Surrogate-model predictions

Compound & Symmetry & Case & Method & Remark & Result \\
\hline
ZB GaAs & - & Ba on the Ga site adjacent to a vacancy on the Ga sublattice (Ba_Ga–V_Ga) & surrogate HSE06 & shallow levels aren't counted & (1-/0) level relative to the valence band maximum 0.51 eV \\
monoclinic HfO2 & - & vacancy on the O sublattice adjacent to a N interstitial defect (V_O–N_i) & estimated HSE06 & - & association energy (positive = bound) for neutral defects 3.41 eV \\
rutile (TiO2) & - & Na on the Ti site adjacent to a H interstitial defect (Na_Ti–H_i) & ML-HSE06 & - & association energy (positive = bound) for (Na_Ti-H_i)^0 formed from Na_Ti^1- + H_i^1+ 0.28 eV \\
monoclinic ZrO2 & P21/c & Nb on Zr's site next to interstitial Li & ML-HSE06 & - & association energy (positive = bound) for neutral defects 1.11 eV \\